{"compound": "orthorhombic YSF (yttrium sulfide fluoride)", "space_group": "Pnma", "system": "at 300 K", "method": "ML-r2SCAN", "lattice contribution to thermal conductivity in the isotopically pure limit [W/(m·K)]": 4.7}
{"compound": "Dy2SrAu8O16", "space_group": "P21/c", "system": "Sr and Dy on each other's sites, charge: 0", "method": "ML-r2SCAN", "energy required to interchange two atoms on nearby lattice sites [eV]": 1.04}
{"compound": "orthorhombic Ba3GaAs3", "space_group": "Cmce", "method": "ML-r²SCAN+rVV10, quasi-harmonic to first order", "average linear CTE at 300 K (r2SCAN) [×10⁻⁶ K⁻¹]": 14.1}
{"compound": "Fe3Pb on amorphous ZrO2", "method": "ML-r2SCAN", "remark": "a learned potential made the glass", "unrelaxed work of adhesion [J/m²]": 0.29}
{"compound": "K2SiF6 (111)/NbIr (110) stack", "method": "ML-r²SCAN+rVV10", "remark": "this method failed a lab check", "work of separation per unit area [J/m²]": 0.52}
{"compound": "Mg2TeSe", "space_group": "R-3m", "system": "at 300 K", "method": "ML-r2SCAN", "lattice contribution to thermal conductivity in the isotopically pure limit [W/(m·K)]": 2.92}
{"compound": "K2Mg3Mo6O16", "space_group": "P-3m1", "method": "ML-r2SCAN", "estimated bandgap [eV]": 1.60}
{"compound": "Ag3PS4 (100) covered by TaN (10-10) [P-6m2]", "method": "ML-r²SCAN+rVV10 with HSE06 band edges", "remark": "this method failed a lab check", "electron injection barrier [eV]": 1.60}
{"compound": "TaSn2 on GaN(0001)", "method": "ML-r²SCAN with HSE06 band edges", "remark": "this method failed a lab check", "electron injection barrier [eV]": 0.49}
{"compound": "amorphous Al-Hf-Ta-O (cation ratio Al:Hf:Ta = 47:43:10)", "method": "ML-r²SCAN with HSE06's shift", "remark": "a learned potential made the glass; this method failed a lab check", "estimated Tauc gap [eV]": 5.19}
{"compound": "orthorhombic SrCO3 (strontium carbonate)", "space_group": "Pnnm", "system": "V_O migration, ion charge: -2, path: the easiest", "method": "ML-r²SCAN on a learned potential's paths", "diffusion barrier [eV]": 0.53}
{"compound": "trigonal Sr4Ru2O9", "space_group": "P321", "system": "(10-10) face", "method": "ML-r2SCAN", "valence band maximum below the vacuum level [eV]": 3.28}
{"compound": "bilayer AgSe2", "method": "ML-r²SCAN+rVV10", "remark": "this method failed a lab check", "separation energy per unit area [J/m²]": 0.414}
{"compound": "monoclinic InTe2Se", "space_group": "P2_1/m", "system": "(100) face", "method": "ML-r²SCAN+rVV10", "surface formation energy [J/m²]": 0.24}
{"compound": "monoclinic Li2Ag2ZnF6", "space_group": "C2/m", "method": "ML-r2SCAN", "estimated bandgap [eV]": 2.36}
{"compound": "rhombohedral Y7Zr4ScPb4O24", "space_group": "R3", "method": "ML-r2SCAN", "bulk modulus B0 [GPa]": 137}
{"compound": "Mg2Hg2TeSe3", "space_group": "C2", "system": "Mo on Te's site, in the growth that favours it most", "method": "ML-r²SCAN+rVV10 with HSE06 band edges", "remark": "further charges may be stable", "E_form (EF at midgap) [eV]": 3.80}
{"compound": "triclinic PdCr2F8", "space_group": "P-1", "method": "ML-r²SCAN+U", "remark": "without LO-TO splitting", "highest phonon wavenumber at q = 0 (without LO–TO splitting) [cm⁻¹]": 608}
{"compound": "amorphous Si-K-Na-P-O (cation ratio Si:K:Na:P = 54:20:19:7)", "method": "ML-r²SCAN+rVV10", "remark": "a learned potential made the glass", "formation energy [eV atom⁻¹]": -2.74}
{"compound": "amorphous Ba-La-Bi-O (cation ratio Ba:La:Bi = 45:42:13)", "method": "ML-r²SCAN+rVV10", "remark": "a learned potential made the glass", "density [g cm⁻³]": 6.07}
{"compound": "triclinic Si25Ge7", "space_group": "P-1", "method": "ML-r2SCAN", "bulk modulus B0 [GPa]": 88}
{"compound": "amorphous Si-Al-B-La-O (cation ratio Si:Al:B:La = 50:22:21:7)", "method": "ML-r²SCAN+rVV10", "remark": "a learned potential made the glass", "formation energy [eV atom⁻¹]": -2.98}
{"compound": "tetragonal Ca2Ir3InSi4", "space_group": "P-4m2", "method": "ML-r2SCAN", "modulus of rigidity [GPa]": 38.0}
{"compound": "triclinic C30H30Dy2N2O16", "space_group": "P-1", "system": "V_Dy× defect, Dy-rich", "method": "ML-r²SCAN+rVV10", "defect formation enthalpy ΔHf [eV]": 12.87}